Read every value below as a machine-learned estimate of what the stated method would give, not as a calculation or measurement. Some random noise has been added.

The ML-predicted hybrid DFT (HSE06) functional places the defect-pair binding energy for the 1NN complex of indium at a site normally held by W with substitutional silicon on the Se site in 1L-WSe2 (remark: all defects neutral) at 1.01 eV.
Using ML-predicted hybrid DFT (HSE06), we find that the pairing energy (neutral pair from neutral constituents, isolated defects minus complex) for the (H<sub>i</sub> + Te<sub>O</sub>) complex in C-type scandium sesquioxide is -0.2 eV.
The value we adopt for the ML-predicted hybrid DFT (HSE06) neutral complex binding energy of iron occupying one Mo site and an added vanadium atom on top of the layer in adjacent positions in the 1L-MoSe2 lattice is 3.3 eV.
The binding energy (cost of moving the two defects far apart, all species neutral) for zinc at a site normally held by W immediately neighbouring one magnesium atom in place of a host W atom in 1L-WS2, according to ML-predicted hybrid DFT (HSE06), is 0.64 eV.
[ML-predicted hybrid DFT (HSE06)] The binding energy (neutral defects, energy cost of separating the pair) for Ba$_{Al}$-Mn$_{i}$ in alpha-Al$_2$O$_3$ is 6.2 eV.
ML-predicted hybrid DFT (HSE06) binding energy of the complex (neutral pair from neutral constituents, positive = bound) for a pair made of a C substitutional on Te and a Nb substitutional on Zn in ZnTe: about 3.5 eV.
In this work, the pairing energy for neutral defects (positive = bound) for a Cl–Cu defect pair (Cl_i–Cu_i) in ZnSe at the ML-predicted hybrid DFT (HSE06) level is 2.2 eV.
Using ML-predicted hybrid DFT (HSE06), we find that the complex binding energy (> 0 is attractive) for neutral pair from neutral constituents for the Hf(i)-Sc(i) associate in 2H-tungsten disulphide is 0.4 eV.
Turning to interstitial C next to interstitial Cr in rhombohedral LaAlO3 (R-3c), the ML-predicted hybrid DFT (HSE06) binding energy (positive if they attract) (between neutral defects) amounts to 5.28 eV.
